the AuAl2(111)–1L PbI2 interface was studied in ML-r2SCAN+rVV10 with HSE06 band edges (remark: this method failed a lab check), where its ΦBn equals -0.15 eV.
the HfN(100)–1L ZrS3 interface was studied in ML-r2SCAN+rVV10 with HSE06 band edges (remark: this method failed a lab check), where its ΦBn equals 0.14 eV.
Within ML-r2SCAN+rVV10 with HSE06 band edges, monolayer BiOCl on Pt3Sn(111) (remark: this method failed a lab check) is found to have a ΦBn of 0.28 eV.
Within ML-r2SCAN+rVV10 with HSE06 band edges, the TaS2–1L GaSe interface (remark: this method failed a lab check) is found to have a ΦBn of 2.45 eV.
the IrTe2–1L HfSe2 interface was studied in ML-r2SCAN+rVV10 with HSE06 band edges (remark: this method failed a lab check), where its ΦBn equals 0.30 eV.
Within ML-r2SCAN+rVV10 with HSE06 band edges, monolayer MoSi2N4 on PdTe2 (remark: this method failed a lab check) is found to have a ΦBn of 1.09 eV.
monolayer GeSe on Pd(111) was studied in ML-r2SCAN+rVV10 with HSE06 band edges (remark: this method failed a lab check), where its ΦBn equals 0.91 eV.
the Pt(111)–1L WSe2 interface was studied in ML-r2SCAN+rVV10 with HSE06 band edges (remark: this method failed a lab check), where its ΦBn equals 1.17 eV.
the Hf(0001)–1L ZrSe2 interface was studied in ML-r2SCAN+rVV10 with HSE06 band edges (remark: this method failed a lab check), where its ΦBn equals 0.36 eV.
the In(001)–1L PbI2 interface was studied in ML-r2SCAN+rVV10 with HSE06 band edges (remark: this method failed a lab check), where its ΦBn equals -0.20 eV.
Within ML-r2SCAN+rVV10 with HSE06 band edges, the Ca2N–1L HfS2 interface (remark: this method failed a lab check) is found to have a ΦBn of 0.17 eV.
monolayer PdS2 on NbS2 was studied in ML-r2SCAN+rVV10 with HSE06 band edges (remark: this method failed a lab check), where its ΦBn equals 1.66 eV.
Within ML-r2SCAN+rVV10 with HSE06 band edges, the Cu(110)–1L α-In2Se3 (tetrahedral In down) interface (remark: this method failed a lab check) is found to have a ΦBn of 0.17 eV.
Within ML-r2SCAN+rVV10 with HSE06 band edges, the Ti2CCl2–1L BiOBr interface (remark: this method failed a lab check) is found to have a ΦBn of -0.09 eV.
the Hf(0001)–1L ZrNCl interface was studied in ML-r2SCAN+rVV10 with HSE06 band edges (remark: this method failed a lab check), where its ΦBn equals -0.25 eV.
the Pt(111)–1L PbI2 interface was studied in ML-r2SCAN+rVV10 with HSE06 band edges (remark: this method failed a lab check), where its ΦBn equals 0.59 eV.
the Cu3Au(111)–1L Sb2Te3 interface was studied in ML-r2SCAN+rVV10 with HSE06 band edges (remark: this method failed a lab check), where its ΦBn equals -0.26 eV.
the ZrTe2–1L GaSe interface was studied in ML-r2SCAN+rVV10 with HSE06 band edges (remark: this method failed a lab check), where its ΦBn equals 1.62 eV.
monolayer GaS on TiN(110) was studied in ML-r2SCAN+rVV10 with HSE06 band edges (remark: this method failed a lab check), where its ΦBn equals 0.87 eV.
the Ni(100)–1L WSSe (S side down) interface was studied in ML-r2SCAN+rVV10 with HSE06 band edges (remark: this method failed a lab check), where its ΦBn equals 0.70 eV.
monolayer WSe2 on Pt3Sn(111) was studied in ML-r2SCAN+rVV10 with HSE06 band edges (remark: this method failed a lab check), where its ΦBn equals 0.97 eV.
the HfTe2–1L PtSe2 interface was studied in ML-r2SCAN+rVV10 with HSE06 band edges (remark: this method failed a lab check), where its ΦBn equals 0.80 eV.
the Cu(111)–1L PtS2 interface was studied in ML-r2SCAN+rVV10 with HSE06 band edges (remark: this method failed a lab check), where its ΦBn equals 1.02 eV.
Within ML-r2SCAN+rVV10 with HSE06 band edges, monolayer WSSe (S side down) on Pd(100) (remark: this method failed a lab check) is found to have a ΦBn of 0.91 eV.